1. amorphous Mg0.6Ti0.4O1.4 on Si: ML-r2SCAN with hybrid band edges (remark: a learned potential made the glass; this method failed a lab check) conduction-band offset ΔE_c (Mg₀.₆Ti₀.₄O₁.₄ relative to Si) 0.92 eV
2. ordered SrCu₂Sn₁.₅Ge₀.₅ (P4̄m2, tetragonal): ML-HSE06 estimated band gap E_g 0.00 eV
3. intermetallic YRu₄Sn₃ (I4/mmm, tetragonal): ML-r2SCAN B_0 181 GPa
4. PbTiO3/PbSnO3 on SrTiO3(001): an ML model of a dielectric-dependent hybrid with spin–orbit coupling (remark: this method failed a lab check) VBM of PbTiO₃ relative to PbSnO₃ 0.59 eV
5. Ti3PdPt2MgIn2 (Amm2): ML-r2SCAN modulus of rigidity 59 GPa
6. potassium hexafluorosilicate (Fm3̄m, cubic): ML-r2SCAN conduction-band effective mass 0.57 m_0
7. iron(110) in contact with sodium fluoride (001): ML-r2SCAN+rVV10 (remark: this method failed a lab check) interface separation energy 0.43 J m-2
8. gadolinium dysprosium lead selenide GdDyPbSe₄ (P3m1, trigonal): ML-GW (G0W0@r2SCAN) (remark: 4f levels left out) estimated band gap E_g 2.53 eV
9. Hg0.3125Mg0.6875Se0.9375Te0.0625/GaSb on CdSe(110): ML-HSE06 with spin–orbit coupling (remark: this method failed a lab check) CBM of GaSb relative to Hg₀.₃₁₂₅Mg₀.₆₈₇₅Se₀.₉₃₇₅Te₀.₀₆₂₅ 0.45 eV
10. zirconium osmium carbide Zr₃Os₁₀C₁₃ (R3̄m, rhombohedral), (101̄1) slab: ML-r2SCAN γ_surf 2.72 J m-2
11. AgB₃As₂Te₂(101̄) (C2, monoclinic): ML-RPBE RPBE-calculated hydrogen adsorption energy ΔE_H* -0.01 eV
12. SiNSOI₅(101) (Pnma, orthorhombic): ML-r2SCAN+rVV10 γ_surf 0.14 J m-2
13. glaserite-type Rb₃YV₂O₈: ML-r2SCAN ε_s 12.2
14. intermetallic CaLa₂Pt₄Ga₃ (P1, triclinic): ML-r2SCAN B_0 97 GPa
15. CaAgB₉O₁₅ (P1̄, triclinic), at 300 K: ML-r2SCAN monoisotopic lattice thermal conductivity 1.64 W/(m·K)
16. cubic hafnium oxide (110) with a nickel monosilicide (001) overlayer, fit 2: ML-r2SCAN+rVV10 (remark: this method failed a lab check) work of separation per unit area 1.97 J m-2
17. niobium arsenide (103) with a SrZnF₄(001) overlayer: ML-r2SCAN+rVV10 (remark: this method failed a lab check) work of separation per unit area 0.83 J m-2
18. Sr₂SnSe₂S₂ (Ama2, orthorhombic), S antisite on the Sr site (SSr): ML-DD-RSH-CAM (remark: further charges may be stable) (+/0) thermodynamic transition level above the valence band edge 1.05 eV
19. amorphous La₂O₃–HfO₂–GeO₂ (60 mol% La₂O₃, 30.4 mol% HfO₂, 9.6 mol% GeO₂): ML-r2SCAN with HSE06's shift (remark: a learned potential made the glass; this method failed a lab check) estimated optical gap E_opt from Tauc extrapolation 5.11 eV
20. WO(As₂O₇) (C2/m, monoclinic), neutral As-site vacancy (VAs), As-rich: ML-r2SCAN+rVV10 formation energy E_f 8.11 eV
21. Cd21As8Br18 (Fm-3m): ML-r2SCAN B_0 41.1 GPa
22. La4Bi2AsS (P2/m): ML-r2SCAN+rVV10 intraband plasma frequency 2.91 eV
23. In3BiTe2 (Immm): ML-r2SCAN ρ(300 K) 21.6 μΩ·cm
24. Ba11As4Se5 (C2): ML-r2SCAN electronic dielectric constant 6.59